Machine-learning estimates, not calculations

| formula | functional | work of separation [J/m²] |
|---|---|---|
| Pm-3m HfRu(100) on P63/mmc Mg(0001) | surrogate r²SCAN+rVV10 | 3.4 |